Estimated by a model fitted to DFT

surrogate r²SCAN+rVV10 run on Zr3O (10-11) (R-3c) grown on ZrAl3 (001) (I4/mmm) finished: interfacial work of separation = 3.2 J/m^2
surrogate r²SCAN+rVV10 run on GeO2 (100) (P4_2/mnm) grown on InAs (100) (F-43m) finished: interfacial work of separation = 0.7 J/m^2
surrogate r²SCAN+rVV10 run on MoO2 (10-1) (P2_1/c) grown on TiAl3 (101) (I4/mmm) finished: interfacial work of separation = 3.6 J/m^2
surrogate r²SCAN+rVV10 run on Tl (0001) (P6_3/mmc) grown on CoSn2 (101) (I4/mcm) finished: interfacial work of separation = 1.1 J/m^2
surrogate r²SCAN+rVV10 run on NbIr3 (100) (Pm-3m) grown on Ta2C (10-10) (P-3m1) finished: interfacial work of separation = 6.5 J/m^2
surrogate r²SCAN+rVV10 run on Fm-3m Cu(100) on P63/mmc C(0001) finished: interfacial work of separation = 0.4 J/m^2
surrogate r²SCAN+rVV10 run on CuBr (111)A (F-43m) grown on MnTe (10-10) (P6_3/mmc) finished: interfacial work of separation = 0.8 J/m^2
surrogate r²SCAN+rVV10 run on Rh (100) (Fm-3m) grown on LaRh (001) (Cmcm) finished: interfacial work of separation = 3.8 J/m^2
surrogate r²SCAN+rVV10 run on Sr3P2O8 (01-12) (R-3m) grown on Y2O3 (110) (Ia-3) finished: interfacial work of separation = 1.4 J/m^2
surrogate r²SCAN+rVV10 run on MgBr2 (0001) (P-3m1) grown on Ca2AsI (0001) (R-3m) finished: interfacial work of separation = 0.1 J/m^2
surrogate r²SCAN+rVV10 run on Pt3Si (11-1) (C2/m) grown on Ti3AlN (100) (Pm-3m) finished: interfacial work of separation = 4.5 J/m^2
surrogate r²SCAN+rVV10 run on Pm-3m ScPt3(111) on Fm-3m Rb2S(111) (remark: this method failed a lab check: work of separation) finished: interfacial work of separation = 1.1 J/m^2
surrogate r²SCAN+rVV10 run on Pd2Si (10-10) (P-62m) grown on Al (100) (Fm-3m) finished: interfacial work of separation = 2.9 J/m^2
surrogate r²SCAN+rVV10 run on SnF3 (100) (Fm-3m) grown on TmOI (001) (P4/nmm) finished: interfacial work of separation = 0.2 J/m^2
surrogate r²SCAN+rVV10 run on Ru (10-11) (P6_3/mmc) grown on Zn (0001) (P6_3/mmc) finished: interfacial work of separation = 3.8 J/m^2
surrogate r²SCAN+rVV10 run on R-3m RbErS2(10-14) on Pnma Rb2ZnCl4(010) finished: interfacial work of separation = 0.4 J/m^2